At the ML-r2SCAN, quasi-harmonic to first order level, CeTa15Ti4N15 in Cmcm shows a r2SCAN-calculated average linear thermal expansivity at T = 300 K of 5.7 ppm/K. At the ML-HSE06 with spin–orbit coupling level, Si0.5Ge0.5/Si0.125Ge0.875 on InP(001) (remark: this method failed a lab check) shows a barrier height for electrons going from the first layer to the second layer of 0.19 eV. According to ML-GGA-PBEsol, Sr4Zn5Cu2Pd in I4/mmm has a predicted bandgap energy of 0.00 eV. According to ML-r²SCAN, In in Al at 450 K has a grain boundary segregation free energy of -0.52 eV.